Estimates, from a fitted model

compound | ML-estimated fundamental gap [eV]
SbAsTeSe2 0.60
Al1.1Cu0.6Se2.4 1.56
GeS0.11Se0.89 1.21
FeLaO6W 2.24
Cu1.3Cd0.7Se 1.14
CuK4N2Na4O4Re 1.68
MgPbS4Sr 2.07
MgO16Sb2Ti2Tm4 3.56